## LuTmO3 (#148), (01-12)-oriented surface
ML-r2SCAN results
surface energy per unit area: 1.37 J/m²

## ZnAlWGeOx glass (Zn:Al:W:Ge = 45:25:21:9)
ML-r2SCAN+rVV10 results
remark: a learned potential made the glass
gravimetric density: 5.27 g/cm^3